Approximate values from a learned model for materials that may not exist:

Calculations on YInN2 [Pna21] with ML-r2SCANh yield an ion-clamped dielectric constant of 5.68.
Calculations on M-LiTa3O8 with ML-hybrid DFT (HSE06) yield an ion-clamped dielectric constant of 4.37.
With ML-DFT (r2SCAN), we obtain for BPH [P3m1] a r2SCAN electronic dielectric constant of 5.78.
With ML-r2SCAN+U and HSE06, we obtain for monoclinic Ca3V3FeSbO13 [C2/c] an ion-clamped dielectric constant of 4.10.
With ML-DFT (r2SCAN), we obtain for cubic DyPtSb [F-43m] an ion-clamped dielectric constant of 17.5.
Calculations on YSbS4 [I41/acd] with ML-hybrid DFT (HSE06) yield an ion-clamped dielectric constant of 6.39.
Calculations on monoclinic Ag2SnF6 [P21/c] with ML-hybrid DFT (HSE06) yield an ion-clamped dielectric constant of 2.29.
Calculations on orthorhombic SrFeSi2O6 [C2221] with ML-hybrid DFT (HSE06) yield an ion-clamped dielectric constant of 2.86.
With ML-hybrid DFT (HSE06), we obtain for Na2Ba3I8 [C2/m] an ion-clamped dielectric constant of 3.06.
With ML-r2SCANh, we obtain for triclinic BaBS3 [P1] an ion-clamped dielectric constant of 4.15.
Calculations on monoclinic BaOs(PO4)2 [C2/m] with ML-hybrid DFT (HSE06) yield an ion-clamped dielectric constant of 3.21.
Calculations on Rb2Si3OF12 [R-3m] with ML-DFT (r2SCAN) yield an ion-clamped dielectric constant of 1.96.
Calculations on monoclinic cesium tetrafluoroaluminate (CsAlF4) [P21/m] with ML-hybrid DFT (HSE06) yield an ion-clamped dielectric constant of 2.03.
With ML-DFT (r2SCAN), we obtain for Zn(HSeO4)2 [P21/c] an ion-clamped dielectric constant of 2.81.
Calculations on inverse spinel cobalt orthotitanate [Imma] with ML-hybrid DFT (HSE06) yield an ion-clamped dielectric constant of 5.00.
Calculations on triclinic Rb2ZnIn4O14·2H2O [P-1] with ML-DFT (r2SCAN) yield an ion-clamped dielectric constant of 2.87.
Calculations on tetragonal K2BeSnSe4 [I-4] with ML-hybrid DFT (HSE06) yield an ion-clamped dielectric constant of 4.93.
With ML-DFT (r2SCAN), we obtain for Ca6Sc5InSe15 [Pm] a r2SCAN electronic dielectric constant of 6.90.
With ML-r2SCANh, we obtain for monoclinic Ag2Ti4O9 [C2/m] an ion-clamped dielectric constant of 4.82.
Calculations on rhombohedral InSiTe [R-3m] with ML-r2SCAN and r2SCAN+rVV10 yield an ion-clamped dielectric constant of 9.6.
With ML-hybrid DFT (HSE06), we obtain for orthorhombic SrYCoO4 [Aem2] an ion-clamped dielectric constant of 4.75.
Calculations on orthorhombic NaTiF4 [Pbcn] with ML-hybrid DFT (HSE06) yield an ion-clamped dielectric constant of 2.09.
Calculations on orthorhombic LiGaSnS4 [Imma] with ML-hybrid DFT (HSE06) yield an ion-clamped dielectric constant of 6.06.
Calculations on orthorhombic Na3InP2 [Ibam] with ML-hybrid DFT (HSE06) yield an ion-clamped dielectric constant of 6.55.
With ML-hybrid DFT (HSE06), we obtain for C10H7Br5O2 [Cc] an ion-clamped dielectric constant of 2.98.
Calculations on orthorhombic Sr2SmMg9Si2N11 [Pca21] with ML-DFT (r2SCAN) yield an ion-clamped dielectric constant of 5.04.
With ML-hybrid DFT (HSE06), we obtain for rhombohedral Li2AcPuO6 [R-3] an ion-clamped dielectric constant of 4.24.
With ML-HSEsol, we obtain for tetragonal NdZnSbO [P4/nmm] an ion-clamped dielectric constant of 9.8.
With ML-DFT (r2SCAN), we obtain for trigonal MgZn2P2 [P-3m1] a r2SCAN electronic dielectric constant of 10.6.
With ML-HSE06, on the structure from r2SCAN, we obtain for CsSi3BP4 [P1] an ion-clamped dielectric constant from the HSE06 hybrid functional of 6.26.
With ML-DFT (r2SCAN), we obtain for La7TiCu7S9O7 [P21/m] a r2SCAN electronic dielectric constant of 7.47.
With ML-DFT (r2SCAN), we obtain for orthorhombic BaLu2O4 [Cmcm] a r2SCAN electronic dielectric constant of 4.07.